Cs2HfO3 in Cmc21; ML-r²SCAN and HSE06; total (electronic + ionic) dielectric constant: 10
AsPO3 in Ima2; ML-r²SCAN and r²SCAN+rVV10; total (electronic + ionic) dielectric constant: 5.2
Cs4Na2TaIn3Cl18 in Fm-3m; ML-r²SCAN and r²SCAN+rVV10; total (electronic + ionic) dielectric constant: 7
MgYAlGeO6 in Pc; ML-HSE06; total (electronic + ionic) dielectric constant: 16
Ag2Te in Cmcm; ML-r2SCAN; total (electronic + ionic) dielectric constant: 22
NbGa2Ge2SbO12 in I-4; ML-r2SCAN; total (electronic + ionic) dielectric constant: 17
Ba4TiO6 in R-3c; ML-r2SCAN; total (electronic + ionic) dielectric constant: 33
Pb6TeO6F6 in R-3; ML-r2SCAN; total (electronic + ionic) dielectric constant: 22
La2ZnS4 in Cmce; ML-r²SCANh; total (electronic + ionic) dielectric constant: 23
BaCa5Cr2O12 in R3; ML-HSE06; total (electronic + ionic) dielectric constant: 17
Ca4Co4As3WO20 in P-4; ML-r²SCAN+U and HSE06; total (electronic + ionic) dielectric constant: 15
LaAlO3 in Pnma; ML-r2SCAN; total (electronic + ionic) dielectric constant: 24
Gd2O2Se in P-3m1; ML-r²SCAN and HSE06; total (electronic + ionic) dielectric constant: 14
Cu2SnGeS4 in Pmn21; ML-r2SCAN; total (electronic + ionic) dielectric constant: 17
HgCrF4 in P21/c; ML-r²SCAN+U and HSE06; total (electronic + ionic) dielectric constant: 8
CdCo3Cu4PtO9 in P-1; ML-r²SCAN+U and HSE06; total (electronic + ionic) dielectric constant: 10